Machine-learning estimates for possibly hypothetical materials:

| compound | functional | remark | work of separation [J/m²] |
|---|---|---|---|
| fluorite-type PtIn2(111)/trigonal Co2AlSi2(11-20) interface | ML-r²SCAN+rVV10 | this method failed a lab check | 1.94 |
| Fm-3m PbS(111) on Cmc21 TiGeTe4(010) | ML-r²SCAN+rVV10 | this method failed a lab check | 0.27 |
| β-TeO3(10-11)/fcc Rh(111) interface | ML-r²SCAN+rVV10 | this method failed a lab check | 2.98 |
| Fd-3m LuIr2(110) on Pnma BaSi2O5(100) | ML-r²SCAN+rVV10 | this method failed a lab check | 1.16 |